{"formula": "Ag5BaF2", "sg": "I4/mmm", "xc": "ML-r2SCAN", "bulk modulus B [GPa]": 72}
{"formula": "FeMo", "sg": "Pnma", "case": "(101) surface plane", "xc": "ML-r2SCAN", "work function [eV]": 4.22}
{"formula": "a-ZrO2 with a La3Bi overlayer", "xc": "ML-r2SCAN", "remark": "a learned potential made the glass", "W_sep (unrelaxed) [J/m2]": 3.44}
{"formula": "Zn (0001) on Na2O (110)", "xc": "ML-r2SCAN+rVV10 with HSE06 band edges", "n-type Schottky barrier [eV]": 0.65}
{"formula": "LiLu4Ge4", "sg": "Pnma", "xc": "ML-HSE06", "predicted band gap [eV]": 0.00}
{"formula": "R-3m MgAl2Se4(0001) on I-42d CuGaS2(101)", "xc": "ML-r2SCAN+rVV10 with HSE06 band edges", "valence band offset Ev(film) − Ev(substrate) [eV]": 0.27}
{"formula": "1L-ZrS2 supported on Ni (100)", "xc": "ML-r2SCAN+rVV10 with HSE06 band edges", "remark": "this method failed a lab check", "n-type Schottky barrier [eV]": 0.54}
{"formula": "TiW2C3", "sg": "P-3m1", "xc": "ML-r2SCAN", "predicted band gap [eV]": 0.00}
{"formula": "ZnInTe", "sg": "Imm2", "xc": "ML-HSE06", "predicted band gap [eV]": 0.00}
{"formula": "TiTcAs", "sg": "Pnma", "case": "(210) surface plane", "xc": "ML-r2SCAN", "work function [eV]": 4.30}
{"formula": "MnGeO4", "sg": "P21/c", "case": "(10-4) surface, from the bulk band edges", "xc": "ML-HSE06", "ionization potential [eV]": 8.83}
{"formula": "amorphous Ge21Si7Sb72", "xc": "ML-r2SCAN with HSE06's shift", "remark": "a learned potential made the glass; this method failed a lab check", "predicted band gap energy by the Tauc method [eV]": 0.30}